Calculated results with some random noise added

Compound  System  Method  Remark  Trap level E_t − E_v (0/−2) [eV]
monoclinic gallium oxide  tin on the gallium site paired with a gallium vacancy defect (Sn_Ga–Vac_Ga)  approximate hybrid DFT (HSE06)  Sn_Ga–v_Ga can rearrange into a lower defect  1.43